Machine-learning estimates for real and hypothetical materials (not simulated directly).

formula & functional & remark & interfacial work of separation [J/m2] \\
\hline
LaOCl(001) (matlockite type)–Re(0001) interface & ML-r2SCAN+rVV10 & this method failed a lab check & 0.6 \\
W(110) on Pt-ended PtCoO2(0001) (delafossite structure) & ML-r2SCAN+rVV10 & this method failed a lab check & 6.5 \\
B-terminated ScB$_2$(11−21) (aluminium diboride type)–Ag(111) interface & ML-r2SCAN+rVV10 & this method failed a lab check & 2.5 \\
Rh(001) on SrF2(111) (fluorite structure) & ML-r2SCAN+rVV10 & this method failed a lab check & 0.6 \\
Nb$_2$O$_5$(100) (B-type pentoxide type)–RuAl(110) interface & ML-r2SCAN+rVV10 & this method failed a lab check & 1.5 \\
MoSi$_2$(110) (molybdenum disilicide type)–CoAl(110) interface & ML-r2SCAN+rVV10 & this method failed a lab check & 3.9 \\
C(0001) (graphite structure)–K(110) interface & ML-r2SCAN+rVV10 & this method failed a lab check & 0.5 \\
Sr-terminated SrHfO$_3$(010) (orthorhombic perovskite type)–Bi(0001) interface & ML-r2SCAN+rVV10 & this method failed a lab check & 0.4 \\
TiSi$_2$(001) (C49 structure)–Co(0001) interface & ML-r2SCAN+rVV10 & this method failed a lab check & 4.0 \\
OsB$_2$(210) (ruthenium diboride type)–Pb(111) interface & ML-r2SCAN+rVV10 & this method failed a lab check & 1.6 \\
Si$_3$N$_4$(10−10) (β-silicon nitride structure)–CuAu(101) interface & ML-r2SCAN+rVV10 & this method failed a lab check & 1.7 \\
Mg-terminated MgB$_2$(0001) (aluminium diboride type)–Pt(111) interface & ML-r2SCAN+rVV10 & this method failed a lab check & 4.5 \\
Pt3Sn(111) on TaN-ended TaN(10−11) (tungsten carbide structure) & ML-r2SCAN+rVV10 & this method failed a lab check & 3.3 \\
Sn(100) on Li3PO4(010) (lithiophosphate structure) & ML-r2SCAN+rVV10 & this method failed a lab check & 0.3 \\
Sc$_2$O$_3$(110) (bixbyite type)–K(110) interface & ML-r2SCAN+rVV10 & this method failed a lab check & 0.5 \\
In(101) on Sn-ended CaSnO3(010) (orthorhombic perovskite structure) & ML-r2SCAN+rVV10 & this method failed a lab check & 1.1 \\